{"compound": "Al₂Cu₃Y", "space_group": "Cmmm", "method": "ML-r2SCAN", "shear modulus [GPa]": 70}
{"compound": "AlPt₂Mn₂(1 1 0)", "space_group": "I4/mmm", "method": "ML-r2SCAN", "vacuum work function [eV]": 4.61}
{"compound": "amorphous Al0.9Hf0.1O1.55 on InP", "method": "ML-r2SCAN with hybrid band edges, after melting in r2SCAN", "remark": "this method failed a lab check", "conduction band lineup (Al₀.₉Hf₀.₁O₁.₅₅ measured from InP) [eV]": 2.93}
{"compound": "Y₂O₃(011̄2)", "space_group": "R3̄c", "system": "from the bulk band edges", "method": "ML-r2SCAN", "ionization potential (IP) [eV]": 5.28}
{"compound": "BaCs₂P₂O₆(112̄0)", "space_group": "R3̄m", "method": "ML-r2SCAN", "surface energy σ [J m⁻²]": 0.43}
{"compound": "Sr₄CdAl₇O₂₇B₈F", "space_group": "R3", "method": "ML-r2SCAN", "static dielectric constant ε_0": 6.36}
{"compound": "Li₂MgGe₂O₆", "space_group": "R3̄", "method": "ML-r2SCAN+rVV10", "effective mass (holes) [m_0]": 3.9}
{"compound": "PtTl₂As₄Se₈(1 2 2)", "space_group": "P1̄", "method": "ML-r2SCAN+rVV10", "surface energy σ [J m⁻²]": 0.28}